Learned estimates of DFT results (not first-principles results).

Crystal  Symmetry  Method  Predicted minimum direct band gap with spin-orbit coupling [eV]
Cs2Cu2GeS4  Fddd  ML-r2SCAN+rVV10  2.0